In(101) contact to single-layer Bi2Te3; ML-r2SCAN+rVV10 with HSE06 band edges (remark: this method failed a lab check); n-type Schottky barrier height: -0.78 eV
Ir(110) contact to single-layer PdSe2; ML-r2SCAN+rVV10 with HSE06 band edges (remark: this method failed a lab check); n-type Schottky barrier height: 1.04 eV
IrTe2 contact to single-layer PdSe2; ML-r2SCAN+rVV10 with HSE06 band edges (remark: this method failed a lab check); n-type Schottky barrier height: 1.21 eV
monolayer PtSe2 on TiN(100); ML-r2SCAN+rVV10 with HSE06 band edges (remark: this method failed a lab check); n-type Schottky barrier height: 0.49 eV
monolayer ZrS2 on CoSi2(111); ML-r2SCAN+rVV10 with HSE06 band edges (remark: this method failed a lab check); n-type Schottky barrier height: 0.40 eV
Sb(0001) contact to single-layer BiOBr; ML-r2SCAN+rVV10 with HSE06 band edges (remark: this method failed a lab check); n-type Schottky barrier height: -0.19 eV
ZrC(100) contact to single-layer Bi2Te3; ML-r2SCAN+rVV10 with HSE06 band edges (remark: this method failed a lab check); n-type Schottky barrier height: -0.75 eV
Au(110) contact to single-layer SnSe; ML-r2SCAN+rVV10 with HSE06 band edges (remark: this method failed a lab check); n-type Schottky barrier height: 0.79 eV
monolayer InSe on ZrN(100); ML-r2SCAN+rVV10 with HSE06 band edges (remark: this method failed a lab check); n-type Schottky barrier height: 0.26 eV
monolayer SnS2 on Mg(10-10); ML-r2SCAN+rVV10 with HSE06 band edges (remark: this method failed a lab check); n-type Schottky barrier height: 0.41 eV
PdBi2 contact to single-layer WSi2N4; ML-r2SCAN+rVV10 with HSE06 band edges (remark: this method failed a lab check); n-type Schottky barrier height: 0.69 eV
monolayer MoSe2 on PdBi2; ML-r2SCAN+rVV10 with HSE06 band edges (remark: this method failed a lab check); n-type Schottky barrier height: 0.39 eV
Mo(100) contact to single-layer GeSe; ML-r2SCAN+rVV10 with HSE06 band edges (remark: this method failed a lab check); n-type Schottky barrier height: 1.01 eV
Bi(01-12) contact to single-layer SnS; ML-r2SCAN+rVV10 with HSE06 band edges (remark: this method failed a lab check); n-type Schottky barrier height: 1.01 eV
monolayer WSe2 on HfN(100); ML-r2SCAN+rVV10 with HSE06 band edges (remark: this method failed a lab check); n-type Schottky barrier height: 0.42 eV
1T-TaSe2 contact to single-layer arsenene; ML-r2SCAN+rVV10 with HSE06 band edges (remark: this method failed a lab check); n-type Schottky barrier height: 1.26 eV
Rh(100) contact to single-layer BiOBr; ML-r2SCAN+rVV10 with HSE06 band edges (remark: this method failed a lab check); n-type Schottky barrier height: -0.38 eV
NbSe2 contact to single-layer BiOBr; ML-r2SCAN+rVV10 with HSE06 band edges (remark: this method failed a lab check); n-type Schottky barrier height: 0.87 eV
NbN(100) contact to single-layer WSi2N4; ML-r2SCAN+rVV10 with HSE06 band edges (remark: this method failed a lab check); n-type Schottky barrier height: 0.07 eV
Sn(100) contact to single-layer α-In2Se3 (tetrahedral In down); ML-r2SCAN+rVV10 with HSE06 band edges (remark: this method failed a lab check); n-type Schottky barrier height: 0.28 eV
NbC(100) contact to single-layer ZrS2; ML-r2SCAN+rVV10 with HSE06 band edges (remark: this method failed a lab check); n-type Schottky barrier height: 0.31 eV
Pb(110) contact to single-layer ZrNCl; ML-r2SCAN+rVV10 with HSE06 band edges (remark: this method failed a lab check); n-type Schottky barrier height: 0.13 eV
monolayer GeS on Cu(100); ML-r2SCAN+rVV10 with HSE06 band edges (remark: this method failed a lab check); n-type Schottky barrier height: 0.87 eV
NbC(100) contact to single-layer TiS3; ML-r2SCAN+rVV10 with HSE06 band edges (remark: this method failed a lab check); n-type Schottky barrier height: 0.11 eV